Calculated results with some random noise added

| Formula | Space group | System | Theory | Remark | Result |
|---|---|---|---|---|---|
| 4H-SiC | P63mc | Al_Si substitutional defect with a single Si atom replacing C as its nearest neighbour | approximate HSE06 | - | binding energy with the Fermi level at the conduction band's bottom -0.66 eV |
| HfZrO4 | Pc | substitutional Y on the Hf site in the first coordination shell of Y substituting for Zr, an ordered alloy | approximate HSE06 | the host may rearrange around Y_Hf–Y_Zr(+1) | +1/0 transition level relative to the CBM (downward) 4.14 eV |
| wurtzite GaN | - | nearest-neighbour configuration of In occupying one Ga site and substitutional As on the N site | approximate HSE06 | - | complex binding energy, As_N(+1) + In_Ga(0) → As_N–In_Ga(+1) -0.06 eV |
| beta-Ga2O3 | - | first-neighbour pair formed by substitutional Mg on the Ga site and one Si atom in place of a host Ga atom | approximate HSE06 | - | fixed-charge binding energy (q = 0) 0.52 eV |
| alpha-Al2O3 | - | N_O substitutional defect paired with a single Zn atom replacing Al at nearest-neighbour distance | approximate HSE06 | N_O–Zn_Al(+4) may not be converged; the host may rearrange around N_O–Zn_Al(+3) | transition level above valence band (+4/+3) 0.35 eV |
| La2O3 | - | S_O bound to a nearest-neighbour O vacancy in the +2 charge state, hexagonal | approximate HSE06 | - | migration barrier (within the (0 0 1) plane) 1.4 eV |
| monoclinic HfO2 | P21/c | Sr_Hf-Li_i pair | approximate HSE06 | the host may rearrange around Sr_Hf–Li_i(+2); a lower state of Sr_Hf–Li_i(+2) may be missing; the host may rearrange around Sr_Hf–Li_i(+1) | ε(+2/+1) referenced to the valence band edge 0.13 eV |
| alpha-quartz GeO2 | P3121 | nearest-neighbour configuration of the F_O substitutional defect and F substituting for O | approximate HSE06 | - | fixed-charge binding energy for F_O(+1) + F_O(+1) → F_O–F_O(+2) -0.06 eV |